Neural-network predictions (not simulated directly)

Formula & Symmetry & Functional & Result \\
\hline
Bi₂Ge₂O₇ & No. 227 & ML-DFT (r2SCAN) & r2SCAN electronic dielectric constant 5.62 \\
ZnI₂F₈ & No. 2 & ML-r2SCAN and r2SCAN+rVV10 & high-frequency relative permittivity 2.76 \\
CoGaUO6 & P42nm & ML-hybrid DFT (HSE06) & high-frequency relative permittivity 5.34 \\
ZnLi₂OF₂ & No. 5 & ML-DFT (r2SCAN) & r2SCAN electronic dielectric constant 2.45 \\
AgCuS & No. 70 & ML-DFT (r2SCAN) & high-frequency relative permittivity 9.5 \\
Sr₂BN₂Cl & No. 166 & ML-DFT (r2SCAN) & r2SCAN electronic dielectric constant 3.20 \\
Ba(C₅H₃O₂Se₂)(Se₃) & No. 14 & ML-DFT (r2SCAN) & high-frequency relative permittivity 4.82 \\
Mg₂SrP₂ & No. 164 & ML-hybrid DFT (HSE06) & high-frequency relative permittivity 6.80 \\